Estimated by a model fitted to DFT

[estimated r²SCAN+rVV10] tantalum disulfide (0001) [P6_3/mmc] on top of copper germanide (100) [Pmmn]: work of interfacial separation = 0.97 J/m²